Machine-learning estimates, not calculations

CdTe, F atom at an interstitial site in charge state -1, zinc-blende by ML-HSE06 -> kinetic barrier to long-range diffusion 0.94 eV
Si-I, pair made of interstitial iron and interstitial vanadium by surrogate HSE06 hybrid DFT -> E_b for Fe_i^0 + vanadium_i^+ ⇌ (Fe_i-vanadium_i)^+ (energy released on pairing) 0.66 eV
bixbyite In2O3, Be on In's site next to N on O's site by ML-estimated HSE06 (remark: shallow levels aren't counted) -> transition level above valence band (+4/+3) 1.17 eV
AlN [P63mc], interstitial Bi in charge state +1, wurtzite by estimated r2SCAN -> diffusion barrier 1.2 eV